Every entry in this file is a machine-learned estimate of what the listed functional would return, not a calculated or measured result. Some random noise has been added.

Turning to substitutional gallium on the Si site sitting between the LaZn4 film and the Si(001) surface (remark: an idealized interface), the surrogate r²SCAN best-site segregation energy amounts to about -1.4 eV.
For substitutional nitrogen located at the Si(111)/Cr boundary (remark: an idealized interface), the surrogate r²SCAN segregation energy (energy change on moving the dopant from inside the semiconductor to its most stable interface site) is about -2.11 eV.
In surrogate r²SCAN, the segregation energy (minimum dopant energy over interface sites minus its energy within the semiconductor) associated with selenium on the Si sublattice in the interfacial region of a-B0.9Hf0.1O1.55/Si(001) (remark: an idealized interface; a learned potential made the glass) is -0.7 eV.
Q: What is the surrogate r²SCAN interface segregation energy for CaAl2 on Si(111) with a single arsenic atom replacing Si at the interface (remark: an idealized interface)? A: -1.4 eV.
We report the surrogate r²SCAN solute segregation energy (energy with the dopant at its preferred interface site less that with it in the semiconductor) for substitutional carbon on the Si site in the interfacial region of a-Al0.6Hf0.4O1.7/SiGe(001) (remark: an idealized interface; a learned potential made the glass) as -0.84 eV.
For a single indium atom replacing Ge in the interfacial region of Mo/Ge(110) (remark: an idealized interface), we find the surrogate r²SCAN segregation energy (negative when the best interface site is more stable than a site inside the semiconductor) to be -1.9 eV.
The surrogate r²SCAN prediction for the segregation energy of ScPt3 on Ge(001) with substitutional boron on the Ge site at the interface (remark: an idealized interface) is 0.2 eV.
For tin on the Si sublattice where VPt3 (relaxed from COD 2311011) meets SiGe(001) (remark: an idealized interface), the interface segregation energy expected from surrogate r²SCAN is -0.3 eV.
Going by surrogate r²SCAN, the minimum segregation energy (interface minus semiconductor interior, at the most favourable site) for an interface between Sc and Si(001) containing one selenium atom in place of a host Si atom (remark: an idealized interface) should be -2.76 eV.
[surrogate r²SCAN] The bulk-to-interface segregation energy for the sulfur interstitial at the junction of Mg and Si(001) (remark: an idealized interface) is -3.52 eV.
The interface segregation energy obtained with surrogate r²SCAN for one magnesium atom in place of a host Ge atom sitting between the PdGe film and the Ge(111) surface (remark: an idealized interface) is about -2.6 eV.
Based on surrogate r²SCAN, the bulk-to-interface segregation energy for the Ag_i defect at the YPb3/Ge(001) interface (remark: an idealized interface) is estimated at -1.86 eV.
For manganese at an interstitial site at the SiGe(001) face beneath a layer of Cr3Ge (remark: an idealized interface), the interfacial segregation energy at the surrogate r²SCAN level of theory is -3.07 eV.
With the surrogate r²SCAN functional, the bulk-to-interface transfer energy (dopant energy at the best interface site minus that in the semiconductor) for substitutional tellurium on the Si site at the interface that Si(001) forms with Ca (remark: an idealized interface) works out to -4.8 eV.
Turning to the CoSi2/SiGe(001) heterointerface hosting antimony on the Si sublattice (remark: an idealized interface), the surrogate r²SCAN interfacial dopant segregation energy amounts to about -1.1 eV.
The surrogate r²SCAN result for the dopant segregation energy (positive if the dopant prefers the semiconductor interior to every interface site) of an interface between a-SiO2 and Ge(001) containing interstitial scandium (remark: an idealized interface; a learned potential made the glass) is -3.35 eV.
Next is platinum at an interstitial site at the boundary between Si(110) and a film of ErBi (remark: an idealized interface), where surrogate r²SCAN puts the segregation energy (final minus initial energy as the dopant leaves the semiconductor interior for the best interface site) at -2.87 eV.
